Machine-learning estimates, not calculations

Q: What does ML-predicted HSE06 give for In_i with charge +1 in SiC (3C)?
A: The migration energy is 2.31 eV.

Q: What does ML-HSE06 give for the La_Ga-Ti_Ga pair in zinc-blende GaAs [F-43m]?
A: The binding energy (positive if they attract) (La_Ga(0) + Ti_Ga(+1) → La_Ga–Ti_Ga(+1)) is 0.15 eV.

Task: estimate the surrogate HSE06 result for a nearest-neighbor pair of interstitial C and a Li_Hf substitution in polar orthorhombic HfO2.
Answer: binding energy (attraction positive) for Li_Hf(-3) + C_i(+1) → Li_Hf–C_i(-2) 2.01 eV

Task: estimate the ML-estimated HSE06 result for a nearest-neighbor pair of interstitial Si and interstitial Mn in Si-I (remark: shallow levels aren't counted).
Answer: +1/0 level, VBM-referenced 0.91 eV

Task: estimate the ML-estimated HSE06 result for the N_O-Ni_Ge pair in rutile GeO2.
Answer: defect-pair binding energy for N_O(-1) + Ni_Ge(-2) → N_O–Ni_Ge(-3) -0.93 eV

Task: estimate the ML-HSE06 result for a complex of nitrogen on the oxygen site and a carbon interstitial in α-quartz SiO2 (remark: shallow levels aren't counted).
Answer: +1/0 thermodynamic level (from VBM) 4.37 eV

Task: estimate the surrogate HSE06 result for the Mg-on-Al substitution directly beside Be substituting for Al in α-Al2O3.
Answer: binding energy (positive if they attract) (Be_Al(0) + Mg_Al(-1) → Be_Al–Mg_Al(-1)) 0.22 eV

Task: estimate the ML-predicted HSE06 result for a nearest-neighbor pair of an extra, interstitial Ga atom and an extra, interstitial Fe atom in wurtzite GaN [P63mc].
Answer: fixed-charge binding energy (q = 0) 0.96 eV

Q: What does ML-HSE06 give for Mo on W's site next to S on Se's site in 2H-WSe2?
A: The binding energy with pair and constituents neutral is -0.07 eV.